{"compound": "β-Al1.25In0.25Ga0.5O3/β-AlxIn1−xGaO3 (x = 0.75) interface, (001) orientation, at the in-plane lattice constant of β-In0.25Ga1.75O3", "method": "an ML model of a dielectric-dependent hybrid with spin–orbit coupling", "remark": "this method failed a lab check", "ΔEc (β-Al0.75In0.25GaO3 relative to β-Al1.25In0.25Ga0.5O3) [eV]": -0.21}
{"compound": "PbZr0.75Sn0.25O3/BaTiO3 on BaSn0.5Ti0.5O3(001)", "method": "an ML model of a dielectric-dependent hybrid with spin–orbit coupling", "remark": "this method failed a lab check", "ΔEc (BaTiO3 relative to PbZr0.75Sn0.25O3) [eV]": -0.70}
{"compound": "BaxSr1−xTiO3 (x = 0.5)/LaScxLu1−xO3 (x = 0.5) interface, (001) orientation, at the in-plane lattice constant of KTaO3", "method": "an ML model of a dielectric-dependent hybrid with spin–orbit coupling", "remark": "this method failed a lab check", "ΔEc (LaSc0.5Lu0.5O3 relative to Ba0.5Sr0.5TiO3) [eV]": 3.16}
{"compound": "SrSnO3/SrHfO3 on KTaO3(001)", "method": "an ML model of a dielectric-dependent hybrid with spin–orbit coupling", "remark": "this method failed a lab check", "ΔEc (SrHfO3 relative to SrSnO3) [eV]": 2.09}
{"compound": "SrHfxTi1−xO3 (x = 0.75)/strontium hafnate interface, (001) orientation, at the in-plane lattice constant of BaSnO3", "method": "an ML model of a dielectric-dependent hybrid with spin–orbit coupling", "remark": "this method failed a lab check", "ΔEc (SrHfO3 relative to SrHf0.75Ti0.25O3) [eV]": 1.34}
{"compound": "β-(AlxGa1−x)2O3 (x = 0.125)/β-Ga2O3 interface, (001) orientation, at the in-plane lattice constant of β-Al1.5In0.5O3", "method": "an ML model of a dielectric-dependent hybrid with spin–orbit coupling", "remark": "this method failed a lab check", "ΔEc (β-Ga2O3 relative to β-Al0.25Ga1.75O3) [eV]": -0.19}
{"compound": "SrSnxGe1−xO3 (x = 0.75)/sodium antimonate interface, (001) orientation, at the in-plane lattice constant of La0.5Bi0.5Al0.5Sc0.5O3", "method": "an ML model of a dielectric-dependent hybrid with spin–orbit coupling", "remark": "this method failed a lab check", "ΔEc (NaSbO3 relative to SrSn0.75Ge0.25O3) [eV]": -1.21}
{"compound": "SrSn0.75Ti0.25O3/Sr0.5Ca0.5Zr0.5Hf0.5O3 on KNbO3(001)", "method": "an ML model of a dielectric-dependent hybrid with spin–orbit coupling", "remark": "this method failed a lab check", "ΔEc (Sr0.5Ca0.5Zr0.5Hf0.5O3 relative to SrSn0.75Ti0.25O3) [eV]": 0.96}
{"compound": "β-Al0.5Ga1.5O3/β-Al0.5In0.25Ga1.25O3 on β-Al1.25In0.5Ga0.25O3(−201)", "method": "an ML model of a dielectric-dependent hybrid with spin–orbit coupling", "remark": "this method failed a lab check", "ΔEc (β-Al0.5In0.25Ga1.25O3 relative to β-Al0.5Ga1.5O3) [eV]": -0.02}
{"compound": "strontium stannate/strontium hafnate interface, (001) orientation, at the in-plane lattice constant of BaTiO3", "method": "an ML model of a dielectric-dependent hybrid with spin–orbit coupling", "remark": "this method failed a lab check", "ΔEc (SrHfO3 relative to SrSnO3) [eV]": 2.13}
{"compound": "β-AlGaO3/β-(AlxGa1−x)2O3 (x = 0.75) interface, (010) orientation, at the in-plane lattice constant of β-Al0.5Ga1.5O3", "method": "an ML model of a dielectric-dependent hybrid with spin–orbit coupling", "remark": "this method failed a lab check", "ΔEc (β-Al1.5Ga0.5O3 relative to β-AlGaO3) [eV]": 0.39}
{"compound": "LaScO3/K0.5Na0.5Ta0.25Nb0.75O3 on BiLuO3(001)", "method": "an ML model of a dielectric-dependent hybrid with spin–orbit coupling", "remark": "this method failed a lab check", "ΔEc (K0.5Na0.5Ta0.25Nb0.75O3 relative to LaScO3) [eV]": -2.99}
{"compound": "β-Al0.75In0.5Ga0.75O3/β-In0.25Ga1.75O3 on β-Ga2O3(010)", "method": "an ML model of a dielectric-dependent hybrid with spin–orbit coupling", "remark": "this method failed a lab check", "ΔEc (β-In0.25Ga1.75O3 relative to β-Al0.75In0.5Ga0.75O3) [eV]": -0.19}
{"compound": "PbHfO3/SrSnO3 on Sr0.5Pb0.5HfO3(001)", "method": "an ML model of a dielectric-dependent hybrid with spin–orbit coupling", "remark": "this method failed a lab check", "ΔEc (SrSnO3 relative to PbHfO3) [eV]": -0.79}
{"compound": "β-Al1.25In0.5Ga0.25O3/β-Al1.5Ga0.5O3 on β-Al1.5Ga0.5O3(010)", "method": "an ML model of a dielectric-dependent hybrid with spin–orbit coupling", "remark": "this method failed a lab check", "ΔEc (β-Al1.5Ga0.5O3 relative to β-Al1.25In0.5Ga0.25O3) [eV]": 1.32}
{"compound": "β-ScxIn1−xGaO3 (x = 0.75)/β-(AlxIn1−x)2O3 (x = 0.75) interface, (−201) orientation, at the in-plane lattice constant of β-Al0.5Ga1.5O3", "method": "an ML model of a dielectric-dependent hybrid with spin–orbit coupling", "remark": "this method failed a lab check", "ΔEc (β-Al1.5In0.5O3 relative to β-Sc0.75In0.25GaO3) [eV]": 0.37}
{"compound": "strontium stannate/lanthanum scandate interface, (001) orientation, at the in-plane lattice constant of BaZr0.5Sn0.5O3", "method": "an ML model of a dielectric-dependent hybrid with spin–orbit coupling", "remark": "this method failed a lab check", "ΔEc (LaScO3 relative to SrSnO3) [eV]": 2.62}
{"compound": "lanthanum gallate/YGaxLu1−xO3 (x = 0.25) interface, (001) orientation, at the in-plane lattice constant of La0.5Bi0.5Al0.25Sc0.75O3", "method": "an ML model of a dielectric-dependent hybrid with spin–orbit coupling", "remark": "this method failed a lab check", "ΔEc (YGa0.25Lu0.75O3 relative to LaGaO3) [eV]": 0.80}
{"compound": "PbHfO3/Ba0.5Ca0.5SnO3 on BiAl0.75Lu0.25O3(001)", "method": "an ML model of a dielectric-dependent hybrid with spin–orbit coupling", "remark": "this method failed a lab check", "ΔEc (Ba0.5Ca0.5SnO3 relative to PbHfO3) [eV]": -0.32}
{"compound": "β-Al1.25In0.25Ga0.5O3/β-(AlxGa1−x)2O3 (x = 0.125) interface, (001) orientation, at the in-plane lattice constant of β-Al0.75In0.25GaO3", "method": "an ML model of a dielectric-dependent hybrid with spin–orbit coupling", "remark": "this method failed a lab check", "ΔEc (β-Al0.25Ga1.75O3 relative to β-Al1.25In0.25Ga0.5O3) [eV]": -0.46}
{"compound": "PbZrO3/K0.5Ag0.5Ta0.25Nb0.75O3 on KTaO3(001)", "method": "an ML model of a dielectric-dependent hybrid with spin–orbit coupling", "remark": "this method failed a lab check", "ΔEc (K0.5Ag0.5Ta0.25Nb0.75O3 relative to PbZrO3) [eV]": -0.89}
{"compound": "potassium tantalate/KTaxSb1−xO3 (x = 0.75) interface, (001) orientation, at the in-plane lattice constant of KTa0.5Nb0.5O3", "method": "an ML model of a dielectric-dependent hybrid with spin–orbit coupling", "remark": "this method failed a lab check", "ΔEc (KTa0.75Sb0.25O3 relative to KTaO3) [eV]": 0.17}
{"compound": "lead zirconate/sodium antimonate interface, (001) orientation, at the in-plane lattice constant of NaNbO3", "method": "an ML model of a dielectric-dependent hybrid with spin–orbit coupling", "remark": "this method failed a lab check", "ΔEc (NaSbO3 relative to PbZrO3) [eV]": -1.45}
{"compound": "SrZrxSn1−xO3 (x = 0.25)/BaxSr1−xHfO3 (x = 0.5) interface, (001) orientation, at the in-plane lattice constant of GdScO3", "method": "an ML model of a dielectric-dependent hybrid with spin–orbit coupling", "remark": "this method failed a lab check", "ΔEc (Ba0.5Sr0.5HfO3 relative to SrZr0.25Sn0.75O3) [eV]": 0.57}
{"compound": "silver antimonate/potassium tantalate interface, (001) orientation, at the in-plane lattice constant of LaAl0.5Ga0.5O3", "method": "an ML model of a dielectric-dependent hybrid with spin–orbit coupling", "remark": "this method failed a lab check", "ΔEc (KTaO3 relative to AgSbO3) [eV]": 1.97}
{"compound": "calcium hafnate/sodium antimonate interface, (001) orientation, at the in-plane lattice constant of KTaO3", "method": "an ML model of a dielectric-dependent hybrid with spin–orbit coupling", "remark": "this method failed a lab check", "ΔEc (NaSbO3 relative to CaHfO3) [eV]": -4.04}
{"compound": "β-Ga2O3/β-(AlxGa1−x)2O3 (x = 0.75) interface, (001) orientation, at the in-plane lattice constant of β-Ga2O3", "method": "an ML model of a dielectric-dependent hybrid with spin–orbit coupling", "remark": "this method failed a lab check", "ΔEc (β-Al1.5Ga0.5O3 relative to β-Ga2O3) [eV]": 1.26}
{"compound": "potassium tantalate/silver niobate interface, (001) orientation, at the in-plane lattice constant of LSAT", "method": "an ML model of a dielectric-dependent hybrid with spin–orbit coupling", "remark": "this method failed a lab check", "ΔEc (AgNbO3 relative to KTaO3) [eV]": -0.63}
{"compound": "sodium tantalate/strontium stannate interface, (001) orientation, at the in-plane lattice constant of NaNb0.75Sb0.25O3", "method": "an ML model of a dielectric-dependent hybrid with spin–orbit coupling", "remark": "this method failed a lab check", "ΔEc (SrSnO3 relative to NaTaO3) [eV]": 0.00}
{"compound": "SrxCa1−xTiO3 (x = 0.5)/strontium hafnate interface, (001) orientation, at the in-plane lattice constant of SrTiO3", "method": "an ML model of a dielectric-dependent hybrid with spin–orbit coupling", "remark": "this method failed a lab check", "ΔEc (SrHfO3 relative to Sr0.5Ca0.5TiO3) [eV]": 2.11}
{"compound": "lead zirconate/SrHfxTi1−xO3 (x = 0.5) interface, (001) orientation, at the in-plane lattice constant of GdScO3", "method": "an ML model of a dielectric-dependent hybrid with spin–orbit coupling", "remark": "this method failed a lab check", "ΔEc (SrHf0.5Ti0.5O3 relative to PbZrO3) [eV]": 0.31}
{"compound": "LaAlxSc1−xO3 (x = 0.75)/silver tantalate interface, (001) orientation, at the in-plane lattice constant of LaAl0.75Sc0.25O3", "method": "an ML model of a dielectric-dependent hybrid with spin–orbit coupling", "remark": "this method failed a lab check", "ΔEc (AgTaO3 relative to LaAl0.75Sc0.25O3) [eV]": -2.06}